Neural-network predictions.

LaPd7 (space group Fm-3m) / ML-r2SCAN / G 35.3 GPa
RuSi₂P₄ (space group P1) / ML-r2SCAN / G 103 GPa
Ni₃Cu₂Ga₅ intermetallic (space group P4/mmm) / ML-r2SCAN / G 45.5 GPa
ZnNi₂Pd₁₀RhAu₂ (space group Cm) / ML-r2SCAN / G 55 GPa
La₄RhNi₃ intermetallic (space group P-62m) / ML-r2SCAN / G 14.1 GPa
VFeH (vanadium iron hydride) (space group P-62m) / ML-r2SCAN / G 103 GPa
BaBi4O6Br2 (space group I4/mmm) / ML-r2SCAN+rVV10 / G 29.7 GPa
Co₃Cu₅ intermetallic (space group P4/mmm) / ML-r2SCAN / G 68 GPa
C₁₆H₁₄NPS₂ (space group Pc) / ML-r2SCAN+rVV10 / G 4.62 GPa
Ba₅(BO₃)₃Cl (space group R3m) / ML-r2SCAN / G 23.7 GPa
Ag₄Au₅Sn intermetallic (space group P4/mmm) / ML-r2SCAN / G 18.1 GPa
Y9RhN6F5 (space group Cm) / ML-r2SCAN / G 68 GPa
Ba₂MgPd₂ intermetallic (space group P-62m) / ML-r2SCAN / G 14.4 GPa
Pb₂UF₈ (lead uranium fluoride) (space group I4/mmm) / ML-r2SCAN+U+rVV10 / G 21.7 GPa
LiHf₆Pt₆Pb₃Au₃ (space group P-4) / ML-r2SCAN / G 53 GPa
K₂Sr₄Hf₁₈O₂₇ (potassium strontium hafnium oxide) (space group P-31m) / ML-r2SCAN / G 92 GPa